Surrogate-model predictions

surrogate r2SCAN+rVV10 predicts that cubic Nb(110)/cubic ScN(100) (remark: this method failed a lab check: work of separation) has a work per unit area to separate the interface into two free surfaces of 2.11 J m-2.